Source of all values: a machine-learned model estimating the named method's output, not calculations or measurements. Some random noise has been added.

The ML-estimated HSE06 hybrid DFT functional places the binding energy of the complex (neutral defects, positive means attraction) for a V_Ga-Nb_Ga pair in zinc blende GaP at 2.57 eV.
Property: work of separation (relaxed, with the impurity staying on whichever surface gives the lower energy); system: Co (0001) deposited over nitrogen at 12.3 atoms per nm² on In2O3 (11-20) (corundum structure) (remark: not checked against measurements); ML-estimated r2SCAN meta-GGA value: about 0.0 J/m^2.
With the ML-estimated r2SCAN meta-GGA functional, the relaxed work of separation (impurity left on the energetically preferred surface) for In (101) bonded to TiSi (210) (FeB type) with zirconium at a coverage of 1.07 ML in between (remark: not checked against measurements) works out to about 2.37 J/m^2.
Estimated E_b (neutral defects, isolated defects minus complex) for a pair made of B at an interstitial site and H at an interstitial site in zinc blende Si0.5Ge0.5 (alloy with ordered site occupancy) (ML-estimated HSE06 hybrid DFT): 2.66 eV.
Modelling the W (110)/Ta-terminated TaN (10-12) (tungsten carbide structure) interface with sulfur impurities at 5.8e14 cm⁻² (remark: not checked against measurements) with ML-estimated r2SCAN meta-GGA, one finds that the film-substrate work of separation (including relaxation, with the impurity remaining on the surface where it is more stable) is 2.7 J/m^2.
Density functional theory with ML-estimated r2SCAN meta-GGA puts the segregation energy (final minus initial energy as the dopant leaves the semiconductor interior for the best interface site) for the tungsten interstitial at the buried interface of Sc (hcp)-covered SiGe (100) (remark: an idealized interface) at -1.4 eV.
The ML-estimated r²SCAN+rVV10 prediction for the work of separation after relaxation of the interface between Sn (100) and SiO2 (111) (α-cristobalite structure) containing chlorine at an areal density of 3.8 nm^-2 (remark: this method failed a lab check: a work of adhesion's change between two substrates) is 0.5 J/m^2.
We report the ML-estimated r2SCAN meta-GGA dopant segregation energy for substitutional tellurium at the Ge (100) face beneath a layer of Lu0.8Nb0.2O1.7 (remark: an idealized interface; a learned potential made the glass) as -0.6 eV.
For the complex formed when copper at an interstitial site joins a single P4V defect in Ge, the incremental binding energy (separate cluster and interstitial minus the combined complex, all neutral) expected from ML-estimated HSE06 hybrid DFT is 3.89 eV.
Evaluating the binding energy (positive if they attract) (between neutral defects) for a nickel–chlorine defect pair (Ni_i–Cl_O) in θ-Al2O3 (C2/m, no. 12) with ML-estimated HSE06 hybrid DFT gives about -0.7 eV.
The short answer is that the ML-estimated HSE06 hybrid DFT binding energy E_b (neutral pair from neutral constituents, isolated defects minus complex) for As on Si's site next to Na on Ge's site in zinc-blende SiGe (F-43m, an ordered alloy) is about 2.12 eV.
With ML-estimated r2SCAN meta-GGA, the relaxed interfacial work of separation for Sn (100) on SiO2 (111) (α-cristobalite structure) with zirconium at a dose of 1.2e15 cm^-2 between them (remark: not checked against measurements) is 1.6 J/m^2.
